Estimates from a network trained on simulations for possibly hypothetical materials (not first-principles results):

[ML-r²SCAN+U] Sc2GaVO6 [R3], at 300 K: isotopically pure lattice thermal conductivity = 7.1 W/mK
[ML-r2SCAN meta-GGA] Ca6In2S9 [C2/c], neutral vacant S site, S-rich: defect formation energy = 2.66 eV
[ML-r²SCAN+rVV10 with HSE06 band edges] Cu(001)–B2O3(01−11) interface: Schottky barrier to the conduction band = 2.99 eV
[ML-r²SCAN+rVV10] Sc(PO3)3 [R-3]: CBM effective mass = 11.1 mₑ
[ML-HSEsol] Ge4Os3Te3 [Im-3m]: low-frequency dielectric constant = 30.4
[ML-HSE06 hybrid DFT] Ca3HfO8S [R-3m]: high-frequency relative permittivity = 3.28
[ML-r2SCAN meta-GGA] AgPt4 [R-3m]: formation energy per atom = 0.00 eV/atom
[ML-r2SCAN meta-GGA] ordered Ga0.5Al0.5P [R3m], (11-20) face: surface energy γ = 0.96 J m-2
[ML-r2SCAN meta-GGA] Y15Cr [P-6m2], neutral Cr vacancy, Cr-rich: defect formation energy = 0.82 eV
[ML-r²SCAN+rVV10 with HSE06 band edges] MgTe(10-10) [P63mc]/MoSe2(0001) [P63/mmc] interface: VBM of the film relative to the substrate = -0.43 eV
[ML-r2SCAN meta-GGA] Ba11CdO24Te4 [I41/a], (112) face, from the bulk band edges: ionization potential (IP) = 4.24 eV
[ML-r2SCAN meta-GGA] ordered Zr0.2Ti0.8Co [P4/mmm]: modulus of rigidity = 83 GPa